Properties predicted by machine learning (not simulated directly).

At the ML-HSE06+SOC level, the Cd₀.₅Zn₀.₅S/ZnSe heterojunction, pseudomorphic on GaAs(110) (remark: this method failed a lab check) shows a hole barrier from the first layer into the second of -0.60 eV.
At the ML-r²SCAN level, the (Ir_Pt + Pt_Ir) defect complex in SrPtIr in P2₁3 (charge: 0) shows an energy to exchange two nearby atoms of 0.58 eV.
According to ML-r2SCAN+rVV10, Sr(001) bonded to Nb₂C(011̄2) (remark: this method failed a lab check) has a work of separation of 1.66 J/m².
At the ML-r2SCAN+rVV10 level, Sc(0001) bonded to ZnO(101̄0) (remark: this method failed a lab check) shows a work of separation of 3.16 J/m².